Estimates from a network trained on simulations for known or invented materials (not calculations).

[ML-r²SCAN] ZrO2 with a Ca3Be metal gate (remark: a learned potential made the glass): unrelaxed work of separation = 3.45 J/m²
[ML-r²SCAN] HfO2 with a largely disordered PtHf metal gate, with 7 interfacial O atoms per nm² (remark: a learned potential made the glass): unrelaxed work of separation = 4.13 J/m²
[ML-r²SCAN] ZrO2 with a crystalline Sb3Mo metal gate (remark: a learned potential made the glass): unrelaxed work of separation = 0.45 J/m²
[ML-r²SCAN] largely disordered Tl3Ir on amorphous ZrO2 (remark: a learned potential made the glass): unrelaxed work of separation = 0.50 J/m²
[ML-r²SCAN] ZrO2 with a crystalline CdNb metal gate, with 7 interfacial O atoms per nm² (remark: a learned potential made the glass): unrelaxed work of separation = 2.92 J/m²
[ML-r²SCAN] ZrO2 with an AlTl metal gate (remark: a learned potential made the glass): unrelaxed work of separation = 1.26 J/m²
[ML-r²SCAN] Al2O3 with a CPt metal gate (remark: a learned potential made the glass): unrelaxed work of separation = 1.37 J/m²
[ML-r²SCAN] Al2O3 with a Sc metal gate (remark: a learned potential made the glass): unrelaxed work of separation = 4.60 J/m²
[ML-r²SCAN] largely disordered TaY on amorphous HfO2 (remark: a learned potential made the glass): unrelaxed work of separation = 4.15 J/m²
[ML-r²SCAN] Al2O3 with a HfMn metal gate (remark: a learned potential made the glass): unrelaxed work of separation = 3.33 J/m²
[ML-r²SCAN] HfO2 with a W3Al metal gate (remark: a learned potential made the glass): unrelaxed work of separation = 2.55 J/m²
[ML-r²SCAN] Al2O3 with a crystalline BiVC2 metal gate (remark: a learned potential made the glass): unrelaxed work of separation = 0.75 J/m²